# ML estimates for possibly hypothetical materials

the In$_{0.6875}$Ga$_{0.3125}$P/Al$_{0.9375}$Ga$_{0.0625}$As$_{0.6875}$N$_{0.3125}$ heterojunction on GaAs(001) was studied in ML-HSE06 with spin–orbit coupling (remark: this method failed a lab check), where its valence-band edge of In$_{0.6875}$Ga$_{0.3125}$P above that of Al$_{0.9375}$Ga$_{0.0625}$As$_{0.6875}$N$_{0.3125}$ equals 0.15 eV.
Within ML-HSE06 with spin–orbit coupling, the GaAs$_{0.125}$P$_{0.625}$Sb$_{0.25}$/Cd$_{0.0625}$Mg$_{0.9375}$S heterojunction on GaAs(001) (remark: this method failed a lab check) is found to have a valence-band edge of GaAs$_{0.125}$P$_{0.625}$Sb$_{0.25}$ above that of Cd$_{0.0625}$Mg$_{0.9375}$S of 2.44 eV.
ZnS0.6875Te0.3125/Al0.5Ga0.5As on GaAs(001) was studied in ML-HSE06 with spin–orbit coupling (remark: this method failed a lab check), where its valence-band edge of ZnS$_{0.6875}$Te$_{0.3125}$ above that of Al$_{0.5}$Ga$_{0.5}$As equals -0.32 eV.
GaAs0.9375P0.0625/GaAs0.5625P0.4375 on GaAs(001) was studied in ML-HSE06 with spin–orbit coupling (remark: this method failed a lab check), where its valence-band edge of GaAs$_{0.9375}$P$_{0.0625}$ above that of GaAs$_{0.5625}$P$_{0.4375}$ equals 0.11 eV.
the Si$_{0.5}$Ge$_{0.5}$/Zn$_{0.8125}$Mg$_{0.1875}$Se heterojunction on Si(001) was studied in ML-HSE06 with spin–orbit coupling (remark: this method failed a lab check), where its valence-band edge of Si$_{0.5}$Ge$_{0.5}$ above that of Zn$_{0.8125}$Mg$_{0.1875}$Se equals 1.17 eV.
Within ML-HSE06 with spin–orbit coupling, the InAs$_{0.875}$Sb$_{0.125}$/Al$_{0.9375}$Ga$_{0.0625}$As$_{0.125}$Sb$_{0.875}$ heterojunction on GaSb(110) (remark: this method failed a lab check) is found to have a valence-band edge of InAs$_{0.875}$Sb$_{0.125}$ above that of Al$_{0.9375}$Ga$_{0.0625}$As$_{0.125}$Sb$_{0.875}$ of -0.02 eV.
the In$_{0.375}$Ga$_{0.625}$As/InAs heterojunction on GaSb(001) was studied in ML-HSE06 with spin–orbit coupling (remark: this method failed a lab check), where its valence-band edge of In$_{0.375}$Ga$_{0.625}$As above that of InAs equals 0.22 eV.
Within ML-HSE06 with spin–orbit coupling, the Al$_{0.9375}$Ga$_{0.0625}$As$_{0.6875}$P$_{0.3125}$/GaAs$_{0.6875}$P$_{0.3125}$ heterojunction on GaAs(001) (remark: this method failed a lab check) is found to have a valence-band edge of Al$_{0.9375}$Ga$_{0.0625}$As$_{0.6875}$P$_{0.3125}$ above that of GaAs$_{0.6875}$P$_{0.3125}$ of -0.56 eV.
the AlAs$_{0.625}$Sb$_{0.375}$/Hg$_{0.25}$Mg$_{0.75}$Se heterojunction on InP(001) was studied in ML-HSE06 with spin–orbit coupling (remark: this method failed a lab check), where its valence-band edge of AlAs$_{0.625}$Sb$_{0.375}$ above that of Hg$_{0.25}$Mg$_{0.75}$Se equals 1.24 eV.
the InP$_{0.4375}$Sb$_{0.5625}$/In$_{0.0625}$Al$_{0.9375}$As$_{0.5}$Sb$_{0.5}$ heterojunction on GaSb(110) was studied in ML-HSE06 with spin–orbit coupling (remark: this method failed a lab check), where its valence-band edge of InP$_{0.4375}$Sb$_{0.5625}$ above that of In$_{0.0625}$Al$_{0.9375}$As$_{0.5}$Sb$_{0.5}$ equals 0.37 eV.
Within ML-HSE06 with spin–orbit coupling, the Zn$_{0.125}$Cd$_{0.625}$Mg$_{0.25}$Te/InSb heterojunction on InSb(110) (remark: this method failed a lab check) is found to have a valence-band edge of Zn$_{0.125}$Cd$_{0.625}$Mg$_{0.25}$Te above that of InSb of -0.88 eV.
Within ML-HSE06 with spin–orbit coupling, the In$_{0.1875}$Al$_{0.25}$Ga$_{0.5625}$As$_{0.375}$P$_{0.625}$/Al$_{0.5625}$Ga$_{0.4375}$As$_{0.375}$Sb$_{0.625}$ heterojunction on In$_{0.3125}$Ga$_{0.6875}$As(110) (remark: this method failed a lab check) is found to have a valence-band edge of In$_{0.1875}$Al$_{0.25}$Ga$_{0.5625}$As$_{0.375}$P$_{0.625}$ above that of Al$_{0.5625}$Ga$_{0.4375}$As$_{0.375}$Sb$_{0.625}$ of -0.70 eV.